Formula, Symmetry, Functional, Quasi-static Q_LSPR (−ε_1/ε_2) at 633 nm
Ca2Ni7Ag, P-4m2, ML-r2SCAN meta-GGA, 0.42